Estimates, from a fitted model

Columns: ML-estimated Debye temperature [kelvins]; ML-estimated polycrystalline shear modulus [GPa]
Cs3NbTe4 100, 5.1
La3B2S2N3 332, 47
ErFeP$_2$ 387, 71
HgSn$_{14}$Pb 155, 14
LaRh$_4$O$_4$ 387, 65
YbCu$_{10.68}$Ga$_{1.32}$ 307, 45
Li$_4$Si$_{23}$ 578, 57
HfSiRh 341, 100
Zr$_2$Ni$_{0.7}$Se$_{0.3}$ (#140) 271, 44
Zr$_5$Ge$_{2.7}$Pd$_{0.3}$ 343, 75
YGaCo 335, 48
MnCoSb$_3$ (#65) 257, 46
Ta$_2$Bi$_2$Cl$_2$O$_7$ 266, 37
V$_{12}$Pd$_3$Au 392, 79
Mg$_{1.67}$Mn$_{1.33}$O$_4$ (#227) 647, 80
Sb$_{0.6}$Mn$_{2.4}$Rh 297, 53